Rough figures, taken from calculations and perturbed at random

| Formula | Case | Theory | Remark | Result |
|---|---|---|---|---|
| Si-I | P on Si's site next to interstitial Si | approximate HSE06 | P_Si–Si_i(+1) has rearranged away from the named sites | binding energy for E_F pinned at the valence band's top -0.58 eV |
| w-AlN | first-neighbour pair formed by the B-on-Al substitution and the O-on-N substitution | approximate HSE06 | - | binding energy evaluated at the valence band's top 0.23 eV |